Every entry in this file is a machine-learned estimate of what the listed functional would return, not a calculated or measured result. Some random noise has been added.

Based on surrogate r2SCAN, the segregation energy for the Eu/SiGe(001) heterointerface hosting the B-on-Si substitution (remark: an idealized interface) is estimated at about -0.8 eV.
If surrogate r2SCAN is used for Sc5Sn3 (relaxed from COD 8104090) on Si(001) with a single P atom replacing Si at the interface (remark: an idealized interface), the resulting segregation energy (dopant energy at the best interface site minus that inside the semiconductor) is about -1.5 eV.
Method: surrogate r2SCAN; property: dopant segregation energy (positive if the dopant prefers the semiconductor interior to every interface site); structure: substitutional Ga in the interfacial region of Zn (hcp)/Si(001) (remark: an idealized interface); value: about -1.19 eV.
Next is one Bi atom in place of a host Si atom at the interface of LaZn4 on Si(001) (remark: an idealized interface), where surrogate r2SCAN puts the segregation energy at -1.7 eV.
